Estimated by a model fitted to DFT

[estimated DFT (r2SCAN)] TiO2 (P42/mnm), Fe migration by the interstitial mechanism, rutile, charge +3: migration barrier = 0.78 eV
[surrogate DFT (r2SCAN)] Sc2O3 (Ia-3), F migration by the vacancy mechanism, bixbyite, on O's site, paired with a vacancy of O, charge +3: migration barrier = 1.07 eV
[estimated hybrid DFT (HSE06)] α-quartz SiO2 (P3221), Li on Si's site next to interstitial H (remark: shallow levels aren't counted): (0/+) defect level above the top of the valence band = 1.25 eV
[ML-predicted hybrid DFT (HSE06)] α-Al₂O₃, zinc–tantalum complex (ZnAl–TaAl) (remark: shallow levels aren't counted): (3-/2-) defect level above the top of the valence band = 7.83 eV
[ML-hybrid DFT (HSE06)] zinc-blende GaP, hydrogen–silicon complex (Hᵢ–Si_P) (remark: shallow levels aren't counted): (2-/0) defect level above the top of the valence band = 1.93 eV
[ML-estimated hybrid DFT (HSE06)] InGaZnO₄ (P2/m, No. 10), fluorine–germanium complex (Fᵢ–Ge_Zn), an ordered alloy: binding energy for neutral pair from neutral constituents (isolated defects minus complex) = 2.86 eV
[ML-predicted hybrid DFT (HSE06)] CuAu-type InGaAs₂, lanthanum–iodine complex (LaIn–IAs), an ordered alloy: binding energy for neutral pair from neutral constituents (isolated defects minus complex) = 0.08 eV
[ML-predicted hybrid DFT (HSE06)] monoclinic HfO2 (P21/c), Cd on Hf's site next to S on O's site: binding energy for neutral pair from neutral constituents (isolated defects minus complex) = 3.74 eV
[ML-DFT (r2SCAN)] 4H-SiC (P6₃mc, No. 186), Sᵢ migration, q=-2: migration barrier = 1.57 eV
[ML-hybrid DFT (HSE06)] HfZrO4 (Pc), Si on Hf's site next to interstitial C, an ordered alloy: binding energy for (Si_Hf-Cᵢ)⁰ formed from Si_Hf⁰ + Cᵢ⁰ (isolated defects minus complex) = 1.88 eV
[ML-DFT (r2SCAN)] Nb (Im-3m), Y migration by the vacancy mechanism, bcc, on Nb's site, paired with a vacancy of Nb: migration barrier = 1.15 eV
[surrogate hybrid DFT (HSE06)] rock-salt MgO (Fm-3m, No. 225), migration of the Ti_Mg–V_Mg pair, q=-2: migration barrier = 2.51 eV
[estimated hybrid DFT (HSE06)] h-BN (P63/mmc), Ag on B's site next to Re on B's site (remark: shallow levels aren't counted): (0/+) defect level above the top of the valence band = 1.47 eV
[ML-predicted DFT (r2SCAN)] Cu2O (Pn-3m), P migration by the interstitial mechanism, cuprite, charge +1: migration barrier = 0.86 eV
[estimated hybrid DFT (HSE06)] Si₂N₂O (Cmc2₁, No. 36), selenium–gallium complex (SeO–GaSi) (remark: shallow levels aren't counted): (+/3+) defect level above the top of the valence band = 0.42 eV
[ML-predicted hybrid DFT (HSE06)] alpha-Ge, sulfur–nickel complex (SGe–NiGe): binding energy for EF = Ev + Eg/2 (isolated defects minus complex) = 1.64 eV